A fitted model's guesses for known or invented materials:

We ran ML-r²SCAN+rVV10 with HSE06 band edges on P-3m1 ZrSe2(0001) on F-43m SiGe(110) and found that its valence-band offset (ZrSe2 minus SiGe) is -0.26 eV.
When non-crystalline cobalt-nickel-silicon-boron (34 at.% Co, 30 at.% Ni, 11 at.% Si and 25 at.% B) is calculated with ML-DFT (r2SCAN) (remark: a learned potential made the glass; the modulus is about 15% above a fully relaxed glass's), the tensile modulus is 174 GPa.
When cubic YZn(100)/fluorite-type HgF2(100) is calculated with ML-r²SCAN+rVV10 (remark: this method failed a lab check), the W_sep is 5.85 J/m2.
We ran ML-DFT (r2SCAN) on Ta3Pt on amorphous SiO2 (remark: a learned potential made the glass) and found that its ideal work of separation with unrelaxed surfaces is 2.05 J/m2.
When Be_i in Ba2Si5N8 (space group Pmn21, No. 31) is calculated with an ML model of the study of a defect (r²SCAN, against HSE06's band edges) (remark: further charges may be stable), the defect formation energy at mid-gap under the most favorable growth conditions is 1.92 eV.
When K2ZrPbBr2Cl6 (space group Ima2, No. 46) is calculated with ML-hybrid DFT (HSE06), the predicted energy gap is 4.05 eV.
We ran ML-r²SCAN+rVV10 and PBEsol on BaSrTeS (space group R3m) and found that its static dielectric constant κ is 12.0.
When PaHTeS (space group R3m, No. 160) is calculated with ML-r²SCAN+rVV10, the rigidity modulus is 23.6 GPa.
We ran ML-DFT (r2SCAN) on Al2HfN3 (space group Cmc21, No. 36) and found that its formation energy is -1.51 eV/atom.
When a β-(InxGa1−x)2O3 (x = 0.25)/β-(AlxGa1−x)2O3 (x = 0.625) heterostructure, (010) orientation, at the in-plane lattice constant of β-Al0.25Ga1.75O3 is calculated with an ML model of a dielectric-dependent hybrid + SOC (remark: this method failed a lab check), the conduction-band offset (β-Al1.25Ga0.75O3 minus β-In0.5Ga1.5O3) is 1.83 eV.
When In0.25Ga0.75As0.8125P0.1875/Al0.4375Ga0.5625As0.4375P0.5625 on InP(001) is calculated with ML-HSE06 + SOC (remark: this method failed a lab check), the valence-band offset (In0.25Ga0.75As0.8125P0.1875 minus Al0.4375Ga0.5625As0.4375P0.5625) is 0.23 eV.
We ran ML-r²SCAN+rVV10 on cubic ZrRh3(111)/orthorhombic Si2N2O(110) (remark: this method failed a lab check) and found that its W_sep is 2.63 J/m2.